All results below come from a machine-learned surrogate that estimates what the named method would give; none is a calculation or measurement. Some random noise has been added.

Note that the surrogate r2SCAN+rVV10 relaxed adhesion energy (work per area to split the interface, minimized over which surface keeps the impurity) for the interface between Sn(100) and SrO(110) (rock salt structure) containing Cr at a dose of 5.4e14 cm^-2 (remark: this method failed a lab check: a work of adhesion's change between two substrates) is 1.44 J/m².
Density functional theory with surrogate r2SCAN+rVV10 puts the film-substrate work of separation (including relaxation, with the impurity remaining on the surface where it is more stable) for C-ended tungsten carbide-type WC(0001) covered first with 11.4 H atoms per square nanometre and then with Pd(111) (remark: this method has passed no lab check, and failed one on pairs that react) at 0.96 J/m².
Note that the surrogate HSE06 interstitial detachment energy (cost of moving the added interstitial far from the cluster, all species neutral) for a vacant site bordered by three C in substitutional positions in Ge after capturing one vanadium atom in an interstitial position is 5.1 eV.
Within the surrogate r2SCAN approximation, the segregation energy for the Re/Si(111) interface with one Na atom in an interstitial position (remark: an idealized interface) takes the value -0.2 eV.
Using surrogate HSE06, we find that the pair binding energy (neutral charge states, negative if unbound) for the Re_Hf substitutional defect as a nearest neighbour of interstitial Cu in Hf0.5Zr0.5O2 in hafnia's polar orthorhombic form, with Hf and Zr in alternate (001) planes is about 4.00 eV.
